CuAl3As2Se2 (P-4m2), Ge substituting for As by ML-DD-RSH-CAM (remark: further charges may be stable) => (0/-) level relative to the valence band maximum 0.73 eV
monoclinic InNbO4 (110) deposited on orthorhombic Ta3N5 (001) by ML-r2SCAN+rVV10 with HSE06 band edges => barrier height for holes going from the film to the substrate -2.23 eV